Crystal, Functional, Remark, Result
interface between V₃Ta and a-HfO₂, ML-r2SCAN, a learned potential made the glass; this method failed a lab check, effective work function 3.74 eV
film of R-3 MgTiO₃ (01-12) on P4/nmm SnO (001), ML-r²SCAN+rVV10, this method failed a lab check, work of separation 0.40 J/m²